Machine-learning estimates, not calculations

{"compound": "polar orthorhombic HfO₂", "space_group": "Pca2₁, orthorhombic", "system": "vanadium interstitial defect adjacent to carbon replacing oxygen", "method": "ML-estimated hybrid DFT (HSE06)", "remark": "shallow levels aren't counted", "(+/0) CTL above the VBM [eV]": 3.45}